The numbers that follow are not calculations or measurements: all are machine-learned estimates of what the specified method would give. Some random noise has been added.

The pair binding energy for neutral defects (energy cost of separating the pair) for Co on Ti's site next to interstitial Nb in anatase TiO2 (I41/amd), according to estimated hybrid DFT (HSE06), is about 4.6 eV.
With estimated hybrid DFT (HSE06), the binding energy Eb (neutral pair from neutral constituents, energy cost of separating the pair) for the Pd–Pt complex (Pdᵢ–Pt_In) in indium(III) phosphide is 0.80 eV.
The entry for a vacancy–titanium defect pair (v_{Ga}–Ti_{i}) in zincblende gallium monoarsenide records the estimated hybrid DFT (HSE06) complex binding energy for neutral pair from neutral constituents (energy released on pairing) as 4.5 eV.
For the neutral-state binding energy of a single Br atom replacing Se as a nearest neighbour of F substituting for Se in monolayer tungsten diselenide, estimated hybrid DFT (HSE06) yields 1.4 eV.
For the 1NN complex of Cu substituting for Te with one Ru atom adsorbed on the sheet in monolayer molybdenum ditelluride, we find the estimated hybrid DFT (HSE06) pair binding energy (energy of the isolated neutral defects minus that of the neutral pair) to be about 1.4 eV.
The estimated hybrid DFT (HSE06) data give the binding energy for neutral defects (energy cost of separating the pair) for a Bi dopant on an O site adjacent to Mn in an interstitial position in cubic yttrium(III) oxide as 3.3 eV.
Density functional theory with estimated hybrid DFT (HSE06) puts the E_b for neutral pair from neutral constituents (positive = bound) for a niobium–titanium defect pair (Nb_Y–Tiᵢ) in cubic yttria at 1.39 eV.
Method: estimated hybrid DFT (HSE06); property: pair binding energy (neutral pair from neutral constituents, isolated defects minus complex); structure: Sb on Cu's site next to interstitial Ag in Cu2O (Pn-3m); value: 0.99 eV.
According to estimated hybrid DFT (HSE06), the pair binding energy (energy of the isolated neutral defects minus that of the neutral pair) for the nearest-neighbour pair of an adsorbed Ni atom and an added Cl atom on top of the layer in monolayer molybdenum ditelluride equals 1.9 eV.
